Estimates, from a fitted model

Columns: ML-estimated lattice constant a [Å]; ML-estimated formation energy [eV/atom]; ML-estimated polycrystalline bulk modulus [gigapascals]; ML-estimated thermal expansion coefficient [ppm/°C]
P4/mmm Hg$_{0.933}$Ba$_{1.92}$Ca$_{0.08}$CuO$_{4.16}$: 4.137, -1.9, 73, 12
K1 N14 O40 Si18 (P-6m2): 8.15, -2.0, 33.5, 13
Au2 Sn2 Sr1 (I4/mmm): 4.699, -0.52, 67, 18
P63/mmc WSe1.9Te0.1: 3.294, -0.60, 52, 8
I41/acd CsGaGe2O6: 9.59, -2.1, 55, 10
P63/mcm Nd3MnGe5: 8.16, -0.78, 84, 14
Cu3 Tb1 Te4 (I-42m): 5.623, -0.59, 52, 13
Hf1 O4 Sr2 (Fd-3m): 5.111, -3.5, 129, 9
Au1 La1 Sn3 (I4/mmm): 4.746, -0.59, 71, 15
R-3c Cr$_{1.6}$Ga$_{0.4}$O$_{3}$: 5.259, -2.4, 226, 7.3
Ag3 Ir1 O4 Rb1 (I4$_{1}$/a): 9.78, -0.69, 55, 18
R-3m Cs2SnNi3F12: 7.24, -2.6, 40.5, 20
S2 Sm1 Zn1 (R-3m): 4.757, -1.8, 60, 14
Ba1 Cl2 O2 (P4$_{3}$2$_{1}$2): 5.862, -1.5, 30.2, 30
Cr3 La4 O12 Sb1 (R32): 6.56, -3.0, 162, 9
Im-3m Fe$_{0.9}$Ni$_{0.1}$: 6.32, -0.01, 148, 12
Fm-3m Ba3CaSe4: 6.74, -2.3, 42.3, 15
Ca2 O6 Ru1 Sb1 (I4/mcm): 7.02, -2.3, 164, 9
Al3 W2 (P6$_{3}$/mmc): 4.513, -0.12, 181, 8
Al1 Mn1 S7 Y3 (P6$_{3}$): 9.81, -1.9, 68, 11
Cs10 H25 In9 (P6$_{3}$/mcm): 8.44, -0.17, 11.7, 31
Fm-3m TiC$_{0.8099}$Ir$_{0.1001}$: 6.276, -0.9, 225, 8
Im-3 La$_{0.743}$Fe$_{3.18}$Co$_{0.82}$Sb$_{12}$: 9.45, -0.20, 90, 14
O4 P1 (F-43m): 7.47, -1.3, 11.5, 29
As1 Br1 Sr1 Zn1 (P4/nmm): 4.393, -1.3, 39.1, 20
P-3m1 Cs$_{3}$Bi$_{0.72}$Sb$_{1.28}$Br$_{9}$: 8.67, -1.3, 13.6, 34
Br6 Cd2 Ni2 O1 (Fd-3m): 9.94, -0.9, 32.4, 21
Pm-3m LuGe3: 4.282, -0.47, 82, 16
B7 Ru9 Sb8 (Fm-3m): 6.31, -0.19, 189, 8
P1 Pd1 S4 Tl1 (I4/mcm): 8.24, -0.43, 19.2, 18
P4$_{2}$/mmc Pt$_{0.34}$Cu$_{0.66}$O: 3.768, -0.71, 137, 6.9
P4/nmm LaMn$_{0.66}$Au$_{0.34}$In$_{2}$: 7.22, -0.51, 66, 15